crystal & theory & interface energy [J m-2] \\
\hline
Sc₃RuC₄ on an AlGaAs₂(001) substrate & ML-r²SCAN & -0.23 \\
CrSi on an AlN(10-10) substrate & ML-r²SCAN & 2.80 \\
ScZn on ZnTe(110) & ML-r²SCAN & -0.07 \\
VPt on a Ga₂AsP(001) substrate & ML-r²SCAN & 0.85 \\
Sc₅Si₃ on a Si(110) substrate, with N segregated at the interface & ML-r²SCAN & -0.21 \\
Ho on AlGaSb2(001) & ML-r²SCAN & -2.24 \\
C₄₉-TiSi₂ on a CdS(000-1) substrate & ML-r²SCAN & 0.00 \\
RhPb₂ on a Si(110) substrate & ML-r²SCAN & 0.05 \\
ZrPt₃ on an AlN(0001) substrate & ML-r²SCAN & 1.95 \\
HfB₂ on a Si(111) substrate & ML-r²SCAN & 1.93 \\
ZrH on a 6H-SiC(0001) substrate & ML-r²SCAN & 1.15 \\
PtSn₄ on a Ge(110) substrate & ML-r²SCAN & 0.62 \\
HfAl₃ on an AlN(10-10) substrate & ML-r²SCAN & 2.10 \\
PtSb on a 3C-SiC(001) substrate & ML-r²SCAN & 0.85 \\
Er on a GaSb(110) substrate & ML-r²SCAN & -2.51 \\
Hf on a H-terminated diamond(111) substrate & ML-r²SCAN & 0.96 \\
ScNi2 on Ga2AsP(001) & ML-r²SCAN & -0.02 \\
PtGe2 on ZnTe(001) & ML-r²SCAN & 0.79 \\
CuGa₂ on a H-terminated diamond(001) substrate & ML-r²SCAN & 0.91 \\
AuZn on H-terminated diamond(001) & ML-r²SCAN & 0.84 \\
Pd₂Si on a BP(001) substrate & ML-r²SCAN & 1.24 \\
PdGe on an α-Ga₂O₃(0001) substrate & ML-r²SCAN & 1.48 \\
Y₂C on a H-terminated diamond(110) substrate & ML-r²SCAN & 0.23 \\
NiAs₂ on a CdTe(001) substrate & ML-r²SCAN & 0.98 \\
Mo3P on N-terminated diamond(001) & ML-r²SCAN & 3.08 \\
NiGa on a ZnO(000-1) substrate & ML-r²SCAN & 1.10 \\
ScCu₂Ga on an AlP(110) substrate & ML-r²SCAN & 0.24 \\
YSb on a ZnO(000-1) substrate & ML-r²SCAN & -2.48 \\
IrSn₂ on a Si(111) substrate & ML-r²SCAN & 0.43 \\
Hf on a SiGe(110) substrate & ML-r²SCAN & -0.78 \\
Pt2Sn3 on CdTe(001) & ML-r²SCAN & 0.66 \\
Mo₃Os on a Ge(001) substrate & ML-r²SCAN & 1.23 \\